ML-r2SCAN+D4 predicts that a neutral missing Te atom (VTe) in Bi4CdTe7 (P-3m1) has a total magnetic moment change ΔM upon vacancy formation of 0.001 μ_B.

ML-r²SCAN predicts that a neutral missing Ni atom (VNi) in ordered NiGe0.5Si0.5 (P21/c) has a total magnetic moment change ΔM upon vacancy formation of 0.002 μ_B.

ML-r²SCAN predicts that a neutral missing S atom (VS) in Li12Sn2S5 (R-3m) has a total magnetic moment change ΔM upon vacancy formation of -0.004 μ_B.

ML-r²SCAN predicts that a neutral missing La atom (VLa) in La4N2Se3 (Pnnm) has a total magnetic moment change ΔM upon vacancy formation of 0.967 μ_B.

ML-r2SCAN+rVV10 gives a neutral missing Sb atom (VSb) in Sb2TeSeS (C2221) a total magnetic moment change ΔM upon vacancy formation of 0.158 μ_B.

ML-r²SCAN gives a neutral missing O atom (VO) in SnTa2WO10 (P2/m) a total magnetic moment change ΔM upon vacancy formation of 0.000 μ_B.

ML-r²SCAN gives a neutral Ca vacancy in Ca3Ge2Te4 (R-3m) a total magnetic moment change ΔM upon vacancy formation of -0.002 μ_B.

ML-r2SCAN+rVV10 predicts that a neutral missing Te atom (VTe) in CaSnTe2 (R-3m) has a total magnetic moment change ΔM upon vacancy formation of 0.000 μ_B.

ML-r²SCAN predicts that a neutral missing Ag atom (VAg) in LaAg3Ga (Cm) has a total magnetic moment change ΔM upon vacancy formation of -0.001 μ_B.

ML-r²SCAN predicts that a neutral missing S atom (VS) in olivine Mn2GeS4 has a total magnetic moment change ΔM upon vacancy formation of 0.000 μ_B.

ML-r2SCAN+rVV10 gives a neutral missing I atom (VI) in Rb7K2Pt2C4I5 (C2/m) a total magnetic moment change ΔM upon vacancy formation of 0.938 μ_B.

ML-PBEsol gives a neutral missing O atom (Va_{O}) in ZrV(BO3)2 (R-3) a total magnetic moment change ΔM upon vacancy formation of 0.003 μ_B.